Estimated by a model fitted to DFT

Task: estimate the ML-estimated r2SCAN+rVV10 result for In(101) on NiSi(111) (MnP structure) (remark: this method has passed no lab check, and failed one on pairs that react).
Answer: work of separation 1.81 J/m^2

Q: What does ML-estimated r2SCAN+rVV10 give for Cmce KO(110) on Pnnm InS(100)?
A: The work of separation is 0.61 J/m^2.